# Output of a DFT surrogate for real and hypothetical materials (not calculations)

| Crystal | Space group | System | Functional | Remark | Result |
|---|---|---|---|---|---|
| Ba3(BO3)P | P63/mmc | barium-site potassium | ML-r2SCAN with HSE06 band edges | further charges may be stable | transition level ε(0/−1) measured from the VBM 0.19 eV |
| InNbO4(110) [P2/c] on a BeSiN2(010) [Pna21] substrate | - | - | ML-r2SCAN+rVV10 with HSE06 band edges | - | VBO (film relative to the substrate) -1.22 eV |
| Ba2HfS4 | I4/mmm | - | ML-r2SCAN and r2SCAN+rVV10 | - | static dielectric constant ε_0 29.5 |
| Li2Fe(AsO4)(TiO3) | P21/m | - | ML-r2SCAN+U | - | formation energy -2.23 eV/atom |